A machine-learned model estimated all of the following values to approximate the stated functional; they are not calculations or measurements. Some random noise has been added.

As for Al at a site normally held by Si sitting between the NiGe (MnP type) film and the Si(110) surface (remark: an idealized interface), the segregation energy with estimated r2SCAN meta-GGA comes out at -1.42 eV.
Method: estimated r2SCAN meta-GGA; property: segregation energy (minimum dopant energy over interface sites minus its energy within the semiconductor); structure: the SrSi/Ge(001) heterointerface hosting interstitial H (remark: an idealized interface); value: about -1.23 eV.
Estimated r2SCAN meta-GGA | Cu at an interstitial site at the buried interface of TaGe2-covered Ge(111) (remark: an idealized interface) | segregation energy | about -1.6 eV
The estimated r2SCAN meta-GGA data give the solute segregation energy (energy with the dopant at its preferred interface site less that with it in the semiconductor) for an interface between a-Al2Si2O7 and Ge(001) containing the Cr interstitial (remark: an idealized interface; a learned potential made the glass) as -1.78 eV.
With estimated r2SCAN meta-GGA, the dopant segregation energy (best interface site relative to the semiconductor interior, negative if the interface is preferred) for an extra vanadium atom between lattice sites at the buried interface of Sb-covered SiGe(110) (remark: an idealized interface) is about -0.54 eV.
